Surrogate-model predictions

When Pnnm OsP2(101) on R-3m KTbS2(10-14) is calculated with ML-predicted r2SCAN+rVV10, the work of separation (WoS) is 0.94 J/m².
When Cu3Sn(021) with an IrO2(101) overlayer is calculated with ML-predicted r2SCAN+rVV10, the work of separation (WoS) is 1.85 J/m².
We ran ML-predicted r2SCAN+rVV10 on Nb3Se4(10-10) with a Zn(0001) overlayer and found that its work of separation (WoS) is 1.22 J/m².
We ran ML-predicted r2SCAN+rVV10 on BAsO4(100) with a Re(10-10) overlayer (remark: this method failed a lab check: work of separation) and found that its work of separation (WoS) is 2.28 J/m².